Crystal	Symmetry	Case	Method	Remark	Donor level (0/+1) above Ev [eV]
lithium zirconium oxide Li2ZrO3	Cmc2_1, no. 36	Al-on-Zr substitution	ML-r2SCAN with HSE06 band edges	further charges may be stable	1.15
dysprosium titanium oxide Dy2Ti2O7	Fd-3m, no. 227	Ti vacancy	ML-HSE06	further charges may be stable; 4f levels left out	1.61
K3Li12Mg3As9O35	P2_1/c, no. 14	native K interstitial	ML-HSE06	further charges may be stable	4.56
potassium cesium beryllium oxide K2Cs4Be2O5	P4_2/mnm, no. 136	O vacancy	ML-DD-RSH-CAM	further charges may be stable	4.51
strontium indium sulfide Sr3In2S6	C2/c, no. 15	Y-on-Sr substitution	ML-r2SCAN with HSE06 band edges	further charges may be stable	2.76
cerium scandium sulfide CeScS3	Pnma, no. 62	Cu interstitial	ML-r2SCAN with HSE06 band edges	further charges may be stable	2.10
thallium aluminum phosphide TlAl3P4	P-43m, no. 215	P antisite on the Al site	ML-r2SCAN with HSE06 band edges	further charges may be stable	1.34
Al17O21N3	P1, no. 1	C-on-O substitution	ML-HSE06	further charges may be stable	1.91